formula	symmetry	case	method	result
VZn2	P6_422, No. 181	Va_Zn[0] defect, Zn-rich	ML-r²SCAN	net magnetic moment change Δμ 0.08 μ_B
CdAg6Ga2	P4/mmm, No. 123	-	ML-r²SCAN	θ_Debye 190 K
Zr6NbZn5	Immm	-	ML-r²SCAN	universal anisotropy index (5G_V/GR + KV/KR − 6) 2.42
SbAsS3	P2_1/c, No. 14	-	ML-r2SCAN+rVV10	Young modulus 28.2 GPa
Sr3Pt3Br5Cl10	P-62m	-	ML-r²SCAN	smallest eigenvalue of the unscreened plasma frequency tensor 0.10 eV
cubic antiperovskite Ca3SbN	-	-	ML-HSE06	index of refraction 2.86
Pnma NdScO3(100) on I4/mmm Ba2ZnN2(001), fit 3	-	-	ML-r2SCAN+rVV10	interface dipole Δ 1.81 eV
La5HgAu4	Cm, No. 8	-	ML-r²SCAN	ε2^inter(0.5 eV) 77